Predictions of a model fitted to DFT for materials that may not exist (not first-principles results):

We ran ML-r²SCAN+rVV10 on a (110)-oriented tetragonal HgGa<sub>2</sub>Se<sub>4</sub> surface in #82 and found that its surface formation energy is 0.59 J/m^2.
When a (11-20)-oriented rhombohedral Ge<sub>2</sub>AsSe<sub>2</sub> surface in #160 is calculated with ML-r²SCAN+rVV10, the surface formation energy is 0.56 J/m^2.
When the (20-1) surface of YGa8P2 in C2/m is calculated with ML-DFT-r2SCAN, the surface formation energy is 0.60 J/m^2.
We ran ML-DFT-r2SCAN on a (010)-oriented orthorhombic CaGd<sub>2</sub>O<sub>4</sub> surface in #63 and found that its surface formation energy is 1.05 J/m^2.
We ran ML-DFT-r2SCAN on the (130) surface of Pd2N in Pnnm and found that its surface formation energy is 1.04 J/m^2.
We ran ML-DFT-r2SCAN on a (210)-oriented tetragonal Sc<sub>2</sub>AlSi<sub>2</sub> surface in #127 and found that its surface formation energy is 1.41 J/m^2.
When the (120) surface of MgIn3Ru4O16 in P2 is calculated with ML-DFT-r2SCAN, the surface formation energy is 1.10 J/m^2.
We ran ML-DFT-r2SCAN on a (201)-oriented tetragonal YTl<sub>3</sub>N<sub>4</sub> surface in #135 and found that its surface formation energy is 0.67 J/m^2.